# Output of a DFT surrogate for known or invented materials

ML-r²SCAN+rVV10 run on wolframite-structured MgWO4 (−111)–Os (0001) interface (remark: this method failed a lab check) finished: separation work = 1.2 J/m²
ML-r²SCAN+rVV10 run on Bi(0001) on Na2O(110) (antifluorite structure) (remark: this method failed a lab check) finished: separation work = 0.6 J/m²
ML-r²SCAN+rVV10 run on FeB-structured TiSi (210)–Pd (001) interface (remark: this method failed a lab check) finished: separation work = 4.4 J/m²
ML-r²SCAN+rVV10 run on baryte-structured BaSO4 (001)–Au (111) interface (remark: this method failed a lab check) finished: separation work = 0.4 J/m²
ML-r²SCAN+rVV10 run on Sb(0001) on MoN(10−10) (δ-MoN structure) (remark: this method failed a lab check) finished: separation work = 0.6 J/m²
ML-r²SCAN+rVV10 run on Hf-ended orthorhombic perovskite-structured SrHfO3 (101)–Co (0001) interface (remark: this method failed a lab check) finished: separation work = 1.6 J/m²
ML-r²SCAN+rVV10 run on niobium monoxide-structured NbO (110)–Al (111) interface (remark: this method failed a lab check) finished: separation work = 2.7 J/m²
ML-r²SCAN+rVV10 run on CoAl(110) on NiSi(011) (MnP structure) (remark: this method failed a lab check) finished: separation work = 3.3 J/m²
ML-r²SCAN+rVV10 run on rock salt-structured MgO (110)–Cu3Au (111) interface (remark: this method failed a lab check) finished: separation work = 1.7 J/m²
ML-r²SCAN+rVV10 run on N-ended ε-Fe2N-structured Ta2N (11−21)–Pt3Sn (111) interface (remark: this method failed a lab check) finished: separation work = 2.4 J/m²
ML-r²SCAN+rVV10 run on B-ended aluminium diboride-structured ScB2 (11−21)–Pt (111) interface (remark: this method failed a lab check) finished: separation work = 4.6 J/m²
ML-r²SCAN+rVV10 run on Zr-ended orthorhombic perovskite-structured SrZrO3 (010)–Sn (100) interface (remark: this method failed a lab check) finished: separation work = 0.7 J/m²
ML-r²SCAN+rVV10 run on Hf-ended aluminium diboride-structured HfB2 (0001)–Ni (001) interface (remark: this method failed a lab check) finished: separation work = 5.5 J/m²
ML-r²SCAN+rVV10 run on Pb(001) on SiO2(110) (rutile structure) (remark: this method failed a lab check) finished: separation work = 0.5 J/m²
ML-r²SCAN+rVV10 run on TaN-ended ε-Fe2N-structured Ta2N (10−11)–Pd (001) interface (remark: this method failed a lab check) finished: separation work = 3.7 J/m²
ML-r²SCAN+rVV10 run on HfO2 (001) (tetragonal zirconia type)–Pd (111) interface (remark: this method failed a lab check) finished: separation work = 1.2 J/m²
ML-r²SCAN+rVV10 run on orthorhombic perovskite-structured YAlO3 (100)–Mg (0001) interface (remark: this method failed a lab check) finished: separation work = 1.0 J/m²
ML-r²SCAN+rVV10 run on rock salt-structured KCl (001)–Sn (100) interface (remark: this method failed a lab check) finished: separation work = 0.2 J/m²
ML-r²SCAN+rVV10 run on wolframite-structured MgWO4 (010)–Sc (0001) interface (remark: this method failed a lab check) finished: separation work = 2.4 J/m²
ML-r²SCAN+rVV10 run on Ag(111) on TiC(110) (rock salt structure) (remark: this method failed a lab check) finished: separation work = 2.4 J/m²
ML-r²SCAN+rVV10 run on ilmenite-structured ZnTiO3 (0001)–K (110) interface (remark: this method failed a lab check) finished: separation work = 1.1 J/m²
ML-r²SCAN+rVV10 run on ZrO2 (100) (polar orthorhombic hafnia type)–Cu (001) interface (remark: this method failed a lab check) finished: separation work = 1.1 J/m²
ML-r²SCAN+rVV10 run on Sr-ended orthorhombic perovskite-structured SrHfO3 (010)–Sb (0001) interface (remark: this method failed a lab check) finished: separation work = 0.4 J/m²
ML-r²SCAN+rVV10 run on SnO2-ended cubic perovskite-structured BaSnO3 (001)–Nb (110) interface (remark: this method failed a lab check) finished: separation work = 3.1 J/m²